At the ML-HSE06 + spin-orbit coupling level, an InP/Zn₀.₃₁₂₅Cd₀.₆₈₇₅Se heterostructure, (001) orientation, at the in-plane lattice constant of InP (remark: this method failed a lab check) shows a hole barrier from the first layer into the second of 0.32 eV.